# Learned estimates of DFT results for known or invented materials (not calculations)

Calculations on Ta2Nb3Te4 (space group #12) with ML-r2SCAN yield a modulus of elasticity in shear of 36.2 GPa.
With ML-r2SCAN, we obtain for the MnGa2Si3 (221) surface (space group #65) a work function φ of 4.44 eV.
Calculations on CoGe2F6 (space group #14) with ML-r2SCAN+U and HSE06 yield an optical permittivity ε_opt of 2.47.
Calculations on Rh(111) on B2O3(01−11) with ML-r2SCAN+rVV10 (remark: this method failed a lab check) yield an ideal work of separation of 0.53 J m⁻².
Calculations on amorphous Sb80Al20 oxynitride with 38% N with an ML model of a learned potential yield a mass per unit volume of 4.97 g/cm^3.
With ML-HSE06, we obtain for CsYBeSe3 (space group Cmcm) an estimated VBM–CBM gap of 3.02 eV.
With ML-r2SCAN+U, we obtain for SrV(GaO3)2 (space group P-1) a m_h* of 10.7 m_0.
With an ML model of the study of adsorption in HSE06+D4 (starting from r2SCAN's structures), we obtain for the (101) surface of Mg2Ni8Se (space group C2/m) an energy of adsorption of CO from the D4-corrected HSE06 hybrid functional of -2.46 eV.
Calculations on the As(0001)/single-layer ZrNCl junction with ML-r2SCAN+rVV10 yield an unrelaxed work of separation W_sep of 0.22 J m⁻².
With ML-r2SCAN, we obtain for a-Se-Sb-Al (21 at.% Sb and 12 at.% Al, balance Se) (remark: a learned potential made the glass) a low-frequency dielectric constant of 18.8.
Calculations on ZrO2 with a Sc3Ni overlayer with ML-r2SCAN (remark: a learned potential made the glass) yield an unrelaxed work of separation of 4.62 J m⁻².
Calculations on Sr2Y2O5 (space group #176) with ML-r2SCAN (remark: without LO-TO splitting) yield a highest Γ-point phonon frequency of 606 cm-1.
Calculations on the (100) surface of MgGeSb2 (space group Pna21) with an ML model of the study of adsorption in HSE06+D4 (starting from r2SCAN's structures) yield a sulfur adsorption energy E_ads at the HSE06-D4 level of -0.58 eV.
Calculations on Fe-doped Co at 750 K with ML-r2SCAN yield a free energy of solute segregation to grain boundaries of -0.15 eV.
With ML-r2SCAN, we obtain for ZrO2 with an AlZr overlayer, interfacial oxygen 2 nm⁻² (remark: a learned potential made the glass; this method failed a lab check) a WF_eff of 3.68 eV.
With ML-r2SCAN, we obtain for AlO(NO3) (space group P3m1) (temperature: 300) a lattice contribution to the thermal conductivity at room temperature (directional average, single isotope per element, r2SCAN + BTE) of 3.5 W/m·K.
With ML-r2SCAN+U, we obtain for a neutral O vacancy in Li4La2Si3O10 (space group C2/c) (O-rich) a formation enthalpy of 6.03 eV.
Calculations on a ZnxMg1−xTe (x = 0.1875)/CdxMg1−xTe (x = 0.25) heterostructure on CdTe(110) with ML-HSE06+SOC (remark: this method failed a lab check) yield a valence band offset E_v(Zn0.1875Mg0.8125Te) − E_v(Cd0.25Mg0.75Te) of -0.03 eV.
Calculations on a-ZrMgLaON (22 at.% Zr, 17.6 at.% Mg, 4.4 at.% La, 32 at.% O and 24.1 at.% N) with ML-r2SCAN+rVV10 (remark: a learned potential made the glass) yield an elastic modulus of 125 GPa.
Calculations on Rb5Cs4Pt2C4I5 (space group #12) with ML-rev-vdW-DF2 yield an estimated VBM–CBM gap of 1.07 eV.
Calculations on the Cs2HfO3 (110) surface (space group #63) with ML-r2SCAN+rVV10 yield a VBM depth below vacuum of 3.25 eV.
With ML-r2SCANh, we obtain for Mg4SnO5 (space group P21/c) an optical permittivity ε_opt of 4.01.
Calculations on K6MgBr8 (space group #225) with ML-r2SCAN yield an ion-clamped dielectric constant (r²SCAN) of 2.42.
With ML-r2SCAN+rVV10 with HSE06 band edges, we obtain for a GaS(0001)/InP(100) stack a valence band offset E_v(GaS) − E_v(InP) of -1.33 eV.
Calculations on BP(110) covered by Fe3O4(100) with ML-r2SCAN+rVV10 (remark: this method failed a lab check) yield an ideal work of separation of 1.86 J m⁻².
Calculations on CuTiTaO5 (space group P21/c) (at 300 K) with ML-r2SCAN yield a lattice thermal conductivity without isotope scattering of 2.38 W/m·K.
With ML-RPBE, we obtain for the La3InAl (112) surface (space group #63) a ΔE_N (RPBE) of -1.95 eV.
Calculations on the RbAcTe2 (10-14) surface (space group #166) with ML-r2SCAN+rVV10 yield a VBM depth below vacuum of 4.74 eV.
With ML-r2SCAN, we obtain for Sn12Bi2Pb3O30 (space group #8) a m_h* of 3.7 m_0.
With ML-r2SCAN+rVV10, we obtain for hexagonal BN(0001) covered by HfIr3(100) (remark: this method failed a lab check) an ideal work of separation of 0.73 J m⁻².
Calculations on Hf2V3Ga4 (space group #14) with ML-r2SCAN yield a modulus of elasticity in shear of 92 GPa.
Calculations on KNb13O33 (space group #31) with ML-r2SCAN yield an electron effective mass m* of 1.03 m_0.